Machine-learning estimates, not calculations

## hexagonal AlN(0001)B/orthorhombic ZnGeN2(100)
ML-predicted r2SCAN+rVV10 results
work of separation: 3.17 J/m²

## cubic MgAu(110)/monoclinic MgWO4(010)
ML-predicted r2SCAN+rVV10 results
remark: this method failed a lab check: work of separation
work of separation: 0.73 J/m²

## P6/mmm LaCu2(0001) on P4/mmm NbRu(101)
ML-predicted r2SCAN+rVV10 results
work of separation: 3.36 J/m²

## rhombohedral Th3N4(0001)/cubic ZnS(110)
ML-predicted r2SCAN+rVV10 results
work of separation: 0.62 J/m²

## tetragonal AgInS2(101)/cubic BaSnO3(110)
ML-predicted r2SCAN+rVV10 results
work of separation: 1.03 J/m²

## TiSi2(001) [Fddd]/tetragonal VNi3(101)
ML-predicted r2SCAN+rVV10 results
work of separation: 4.74 J/m²

## tetragonal Sr2Nb5O9(001)/cubic NbO(100)
ML-predicted r2SCAN+rVV10 results
work of separation: 4 J/m²

## cubic C(100)/cubic MgAl2O4(100)
ML-predicted r2SCAN+rVV10 results
work of separation: 2.42 J/m²

## tetragonal Ta2Si(101)/cubic CuAu3(100)
ML-predicted r2SCAN+rVV10 results
work of separation: 3.71 J/m²

## hexagonal MoN(10-10)/cubic Co(100)
ML-predicted r2SCAN+rVV10 results
work of separation: 4.04 J/m²

## orthorhombic CsCuO(110)/trigonal Ho2O2Se(01-11)
ML-predicted r2SCAN+rVV10 results
work of separation: 0.39 J/m²

## trigonal Sm2O2S(0001)/orthorhombic MgGeN2(100)
ML-predicted r2SCAN+rVV10 results
work of separation: 1.54 J/m²

## rock salt-type NaF(110)/Sr(111) interface
ML-predicted r2SCAN+rVV10 results
remark: this method failed a lab check: a work of adhesion's change between two substrates
work of separation: 0.56 J/m²

## tetragonal In(110)/cubic YNi2(110)
ML-predicted r2SCAN+rVV10 results
work of separation: 2.64 J/m²

## rock salt-type HfC(110)/Au(111) interface
ML-predicted r2SCAN+rVV10 results
remark: this method has passed no lab check, and failed one on pairs that react
work of separation: 3.36 J/m²

## tetragonal Ta2Ni(211)/tetragonal InGaSb2(100) [zincblende (110)]
ML-predicted r2SCAN+rVV10 results
remark: this method failed a lab check: work of separation
work of separation: 2.56 J/m²

## Sr-ended orthorhombic perovskite-type SrHfO3(010)/Al(111) interface
ML-predicted r2SCAN+rVV10 results
remark: this method failed a lab check: a work of adhesion's change between two substrates
work of separation: 1.11 J/m²

## hexagonal TaGe2(10-10)/hexagonal ZrTe(11-20)
ML-predicted r2SCAN+rVV10 results
work of separation: 2.15 J/m²

## rhombohedral MoB2(10-14)/rhombohedral Ba3Nb2O8(01-12)
ML-predicted r2SCAN+rVV10 results
remark: this method failed a lab check: work of separation
work of separation: 1.21 J/m²

## trigonal CaO2H2(0001)/hexagonal LiO(10-12)
ML-predicted r2SCAN+rVV10 results
work of separation: 0.85 J/m²

## hexagonal MgTe(11-20)/rhombohedral RbSmS2(0001)
ML-predicted r2SCAN+rVV10 results
work of separation: 0.23 J/m²

## hexagonal CuI(10-10)/hexagonal SrIn2P2(0001)
ML-predicted r2SCAN+rVV10 results
work of separation: 0.81 J/m²

## hexagonal NbGe2(10-11)/tetragonal FeNi(100)
ML-predicted r2SCAN+rVV10 results
work of separation: 3.52 J/m²

## cubic TbHg(110)/orthorhombic Ni2Ge(100)
ML-predicted r2SCAN+rVV10 results
work of separation: 2.74 J/m²

## Ir(111) on Ti2N(111) (anti-rutile structure)
ML-predicted r2SCAN+rVV10 results
remark: this method has passed no lab check, and failed one on pairs that react
work of separation: 4.51 J/m²

## Cmcm TiSi2(010) on R-3m PdCoO2(01-15)
ML-predicted r2SCAN+rVV10 results
work of separation: 4.23 J/m²

## P63/mmc Be(0001) on Pnma Nb2C(100)
ML-predicted r2SCAN+rVV10 results
work of separation: 3.67 J/m²

## hexagonal MoC(10-10)/tetragonal BaSrTi2O6(110) [perovskite (100)]
ML-predicted r2SCAN+rVV10 results
remark: this method failed a lab check: work of separation
work of separation: 1.33 J/m²

## cubic Pt(110)/tetragonal CuAlTe2(103)
ML-predicted r2SCAN+rVV10 results
remark: this method failed a lab check: work of separation
work of separation: 2.94 J/m²

## rhombohedral Bi4Se3(0001)/orthorhombic Ir3Si4(100)
ML-predicted r2SCAN+rVV10 results
work of separation: 1.14 J/m²

## cubic Cr3Si(110)/cubic InAs(110)
ML-predicted r2SCAN+rVV10 results
remark: this method failed a lab check: work of separation
work of separation: 3.48 J/m²

## cubic NbFeSb(110)/tetragonal Cu2CdSiTe4(110)
ML-predicted r2SCAN+rVV10 results
work of separation: 1.63 J/m²